Estimates, from a fitted model

At room temperature, Ba<sub>2</sub>NCl has an ML-estimated band gap of 1.83 electronvolts.